BL NbOS2; ML-r2SCAN+rVV10 (remark: this method failed a lab check); W_sep 0.308 J/m²